{"formula": "monoclinic SrGe(AsO₄)₂", "sg": "C2/m", "xc": "ML-r2SCAN meta-GGA", "Ranganathan–Ostoja-Starzewski anisotropy index": 0.83}